# Values estimated by a neural network for possibly hypothetical materials (not simulated directly)

## C17H16INbO2 (P2_1, no. 4)
ML-r²SCAN+rVV10 results
effective mass of holes: 10 mₑ

## Ca3Ti2O7 (Fmm2), at 300 K
ML-r2SCAN meta-GGA results
isotope-pure lattice thermal conductivity (LTC): 3 W/m·K